{"compound": "BiFe8", "space_group": "R-3", "system": "(10-10) surface", "method": "ML-r2SCAN", "E_vac − E_F [eV]": 4.18}
{"compound": "Zr2Ru2Ga (11-1) surface", "space_group": "C2/c", "method": "ML-r2SCAN", "E_vac − E_F [eV]": 3.88}
{"compound": "Th2AsI2 (11-20) surface", "space_group": "R-3m", "method": "ML-r2SCAN", "E_vac − E_F [eV]": 3.31}
{"compound": "ordered W0.5Mo0.5Si2 (131) surface", "space_group": "C2/m", "method": "ML-PBEsol", "E_vac − E_F [eV]": 4.53}
{"compound": "ScRhAl (021) surface", "space_group": "Cmcm", "method": "ML-r2SCAN", "E_vac − E_F [eV]": 3.32}
{"compound": "SrCo2Ge2 (103) surface", "space_group": "I4/mmm", "method": "ML-r2SCAN", "E_vac − E_F [eV]": 3.69}
{"compound": "Y3Pd2Ga7 (112) surface", "space_group": "I4mm", "method": "ML-r2SCAN", "E_vac − E_F [eV]": 3.98}
{"compound": "HfOs2Ge2", "space_group": "I4/mmm", "system": "(001) surface", "method": "ML-r2SCAN", "E_vac − E_F [eV]": 3.57}
{"compound": "Pd48BeP15", "space_group": "Cm", "system": "(101) surface", "method": "ML-r2SCAN", "E_vac − E_F [eV]": 4.84}
{"compound": "LiHfCu7Ge3 (001) surface", "space_group": "P4/nmm", "method": "ML-r2SCAN", "E_vac − E_F [eV]": 3.40}
{"compound": "Zr3Ti3N (111) surface", "space_group": "Fd-3m", "method": "ML-r2SCAN", "E_vac − E_F [eV]": 3.83}
{"compound": "Pd20Sn13 (11-1) surface", "space_group": "C2", "method": "ML-r²SCAN+rVV10", "E_vac − E_F [eV]": 4.61}
{"compound": "Zr4Co (101) surface", "space_group": "I4/m", "method": "ML-r2SCAN", "E_vac − E_F [eV]": 3.44}
{"compound": "La2GaGe3 (112) surface", "space_group": "Pmm2", "method": "ML-r2SCAN", "E_vac − E_F [eV]": 3.69}
{"compound": "NiPSe (211) surface", "space_group": "Pnma", "method": "ML-r2SCAN", "E_vac − E_F [eV]": 5.16}
{"compound": "Hf2Au2N (11-28) surface", "space_group": "P-3m1", "method": "ML-LDA", "E_vac − E_F [eV]": 4.20}
{"compound": "Sc3Ge (100) surface", "space_group": "P4_2/n", "method": "ML-r2SCAN", "E_vac − E_F [eV]": 3.25}
{"compound": "W5Mn", "space_group": "P4/mmm", "system": "(203) surface", "method": "ML-r2SCAN", "E_vac − E_F [eV]": 4.35}
{"compound": "Ta6ScAu (312) surface", "space_group": "Pm-3", "method": "ML-r2SCAN", "E_vac − E_F [eV]": 3.77}
{"compound": "FeNi2BO6 (130) surface", "space_group": "Cmcm", "method": "ML-PBEsol", "E_vac − E_F [eV]": 6.26}
{"compound": "Mo3Ru (221) surface", "space_group": "Pm-3n", "method": "ML-r2SCAN", "E_vac − E_F [eV]": 4.25}
{"compound": "LaIr2Ge2 (114) surface", "space_group": "I4/mmm", "method": "ML-r2SCAN", "E_vac − E_F [eV]": 3.83}
{"compound": "MoFe3Al6Si2", "space_group": "P4/nmm", "system": "(001) surface", "method": "ML-PBEsol", "E_vac − E_F [eV]": 3.29}
{"compound": "Ba3Pb4Si2 (10-13) surface", "space_group": "P-3m1", "method": "ML-r2SCAN", "E_vac − E_F [eV]": 3.30}
{"compound": "Mg7Cu2 (01-12) surface", "space_group": "P-3m1", "method": "ML-r2SCAN", "E_vac − E_F [eV]": 3.69}
{"compound": "Zr3SnRh16", "space_group": "Pbca", "system": "(121) surface", "method": "ML-r2SCAN", "E_vac − E_F [eV]": 4.61}
{"compound": "Sn5As2S2 (01-12) surface", "space_group": "P-3m1", "method": "ML-r²SCAN+rVV10", "E_vac − E_F [eV]": 4.09}
{"compound": "Sr3Ti2Ge3 (130) surface", "space_group": "Cmcm", "method": "ML-r2SCAN", "E_vac − E_F [eV]": 2.92}
{"compound": "Ba3Ca4Ga2Fe6Ni9", "space_group": "R-3m", "system": "(01-12) surface", "method": "ML-r²SCAN+rVV10", "E_vac − E_F [eV]": 2.88}
{"compound": "Hf3VRe3Pd2W6", "space_group": "Fm-3m", "system": "(221) surface", "method": "ML-r2SCAN", "E_vac − E_F [eV]": 4.20}
{"compound": "CaY4Cu4Zn (120) surface", "space_group": "P4/m", "method": "ML-r2SCAN", "E_vac − E_F [eV]": 3.09}
{"compound": "TiSn2 (110) surface", "space_group": "I4_1/amd", "method": "ML-r2SCAN", "E_vac − E_F [eV]": 4.28}